Approximate values from a learned model for known or invented materials (not first-principles results):

AuIn2(111)/arsenene monolayer contact / ML-r²SCAN+rVV10 with HSE06 band edges (remark: this method failed a lab check) / n-type Schottky barrier 0.66 eV
NaNbO3/BaZr0.75Ti0.25O3, (001) orientation, at the in-plane lattice constant of LaScO3 / an ML model of a dielectric-dependent hybrid + spin-orbit coupling (remark: this method failed a lab check) / valence band discontinuity ΔEv (positive if higher in the first layer) 0.39 eV
V3Ge(100) [Pm-3n] with a Nb5Te4(100) [I4/m] overlayer, coincidence cell 2 / ML-r²SCAN+rVV10 (remark: this method failed a lab check) / interface separation energy 1.69 J/m2
HfV2Mo in F-43m / ML-DFT (r2SCAN) / incompressibility 141 GPa
Ag2CdTiTe3Se in Cm / ML-G0W0 with spin-orbit coupling / predicted band gap 1.21 eV
Li3AlF6 in P2_1/c / ML-DFT (r2SCAN) / electron band mass 0.70 m_0
glassy AsSbSe (atomic ratio As:Sb:Se = 38:12:50) / an ML model of a learned potential / mass density (ρ) 4.53 g/cc
monolayer MoSi2N4 on CoSi2(111) / ML-r²SCAN+rVV10 / work per unit area to rigidly separate the interface 0.34 J/m2
K2Na2BeP2 in C2/m, at 300 K / ML-DFT (r2SCAN) / lattice thermal conductivity without isotope scattering 2.10 W m⁻¹ K⁻¹
Ru5Co24 in I-43m / ML-r²SCAN, quasi-harmonic to first order / r²SCAN orientation-averaged coefficient of linear thermal expansion at room temperature 10.9 10⁻⁶/K
MgScBiO4 in R3m / ML-DFT (r2SCAN) / electronic part of the relative permittivity at the r²SCAN level 4.72
Hg2Zn3O5 in C2, (001) surface, from the bulk band edges / ML-hybrid DFT (HSE06) / ionisation energy 6.55 eV
amorphous Ba0.6Hf0.4O1.4 on monolayer WS2 / ML-r²SCAN with hybrid band edges (remark: a learned potential made the glass; this method failed a lab check) / conduction band discontinuity ΔEc (positive if higher in the insulator) 3.20 eV
Sc16Si2Te6As6Se in P-4m2 / ML-r²SCAN+rVV10 / predicted band gap 0.00 eV
Mg2ZnO3 in P-3m1, Li_i defect / an ML model of the study of a defect (r²SCAN, against HSE06's band edges) (remark: further charges may be stable) / E_form (mid-gap Fermi level, growth conditions favoring the defect) 2.06 eV
BeS(110) [F-43m] deposited on KNbO3(100) [Amm2] / ML-r²SCAN+rVV10 with HSE06 band edges / valence band discontinuity ΔEv (positive if higher in the film) 0.95 eV
AlP(110) [F-43m] with a CaO2H2(0001) [P-3m1] overlayer / ML-r²SCAN+rVV10 (remark: this method failed a lab check) / interface separation energy 0.29 J/m2
Y2O3(110) [Ia-3] deposited on K2PtS2(011) [Immm] / ML-r²SCAN+rVV10 with HSE06 band edges / valence band discontinuity ΔEv (positive if higher in the film) -1.99 eV
Rb2SrCdF6 in Fm-3m / ML-hybrid DFT (HSE06) / predicted band gap 6.79 eV
CoNiNb in P4/mbm / ML-r²SCAN, quasi-harmonic to first order / r²SCAN orientation-averaged coefficient of linear thermal expansion at room temperature 9.0 10⁻⁶/K
AlGa3Sb4 in P-43m, (100) surface, from the bulk band edges / ML-hybrid DFT (HSE06) / ionisation energy 4.69 eV
YTiSi (001) surface in P4/nmm / ML-DFT (r2SCAN) / r2SCAN-calculated nitrogen adsorption energy ΔE_N -1.23 eV
LiB3O5 in P21, at 300 K / ML-DFT (r2SCAN) / lattice thermal conductivity without isotope scattering 5.5 W m⁻¹ K⁻¹
Ca5RuTe2 in Pbam / ML-r²SCAN+rVV10 / free-carrier plasma frequency 1.35 eV
largely disordered AgZr/a-ZrO2 gate stack, interfacial oxygen 2 nm⁻² / ML-DFT (r2SCAN) (remark: a learned potential made the glass; this method failed a lab check) / WF_eff 3.55 eV
ScNiSi deposited on H-terminated diamond(100) / ML-r²SCAN with HSE06 band edges (remark: this method failed a lab check) / n-type Schottky barrier 4.64 eV
CaLaC (10-14) surface in R3m / ML-DFT (r2SCAN) / work function Φ 2.53 eV
La3Al (10-10) surface in P6_3/mmc / ML-DFT (r2SCAN) / work function Φ 2.80 eV
P63/mmc Er(10-10) on C2/m Ni3Sn4(001) / ML-r²SCAN+rVV10 (remark: this method failed a lab check) / interface separation energy 2.92 J/m2
Mg2YSbN4 in Pmn21 / ML-DD-r²SCANH with spin-orbit coupling / predicted band gap 3.51 eV
BaHf4NpS13 (001) surface in Pnma, from the bulk band edges / ML-r²SCAN+rVV10 / ionisation energy 5.75 eV
Li2In2W3TeO16 in P2 / ML-DFT (r2SCAN) / electron band mass 2.29 m_0